Estimates for ideal, clean interfaces

| compound | method | W_sep [J m⁻²] |
|---|---|---|
| WC (10-11)/HoTe (100) interface | estimated r2SCAN+rVV10 | 2.17 |